Compound & Space group & Case & Theory & Remark & Result \\
\hline
Pnma CaSnO3(010) on I-42d CuBSe2(101) & - & - & ML-r²SCAN+rVV10 with HSE06 band edges & - & valence band lineup (film measured from the substrate) -2.65 eV \\
C$_{8}$H$_{24}$Br$_{4}$B$_{2}$Pb & C2, no. 5 & - & ML-HSE06 & - & estimated electronic band gap 4.09 eV \\
TbMn$_{4}$C & P6/mmm, no. 191 & - & ML-r2SCAN & - & bulk modulus B$_{0}$ 94 GPa \\
Mg(0001) deposited on rutile-type SiO$_{2}$(110) & - & - & ML-r²SCAN+rVV10 & this method failed a lab check & ideal work of separation 1.05 J m⁻² \\
Ta$_{2}$Ti$_{14}$CrRe$_{7}$B$_{16}$ & P4/mbm, no. 127 & - & ML-r2SCAN & - & average linear thermal expansivity at T = 300 K 5.6 ×10⁻⁶ K⁻¹ \\
Ca$_{3}$Cr$_{3}$Mo$_{4}$O$_{14}$ & Cmmm, no. 65 & - & ML-r2SCAN & - & bulk modulus B$_{0}$ 178 GPa \\
FePt4 & I4/m & (310) surface & ML-RPBE & - & adsorption energy of atomic hydrogen at the GGA-RPBE level -0.37 eV \\
LiAlSnTe$_{2}$S & Cmcm, no. 63 & - & ML-HSE06 & - & estimated electronic band gap 1.36 eV \\
LaMg2N2 & P-3m1 & - & ML-r2SCAN & - & E$_{f}$ -0.99 eV atom⁻¹ \\
Ca$_{3}$Cu$_{2}$Zn$_{2}$As$_{4}$ & P-3m1, no. 164 & Mg on the Zn site & ML-HSE06 & further charges may be stable & E(0/1-) - E$_{VBM}$ 0.82 eV \\
InAs/Hg0.25Zn0.75Te on InP(001) & - & - & ML-HSE06 + spin-orbit coupling & this method failed a lab check & conduction band lineup (second layer measured from the first layer) 1.16 eV \\
RhGe deposited on CdSe(0001) & - & - & ML-r2SCAN & - & interface energy E$_{int}$ 1.06 J m⁻² \\
Mo2Se5 & P3 & - & ML-r²SCAN+rVV10 & - & hole mass 2.11 m0 \\
Tl4WSO6 & I212121 & - & ML-r²SCAN+rVV10 & - & estimated electronic band gap 2.57 eV \\
Pmmn RuB2(100) on P63mc MgTe(10-10) & - & - & ML-r²SCAN+rVV10 & this method failed a lab check & ideal work of separation 1.15 J m⁻² \\
TiGa$_{4}$O$_{8}$ & C2/m, no. 12 & - & ML-r2SCAN & - & bulk modulus B$_{0}$ 170 GPa \\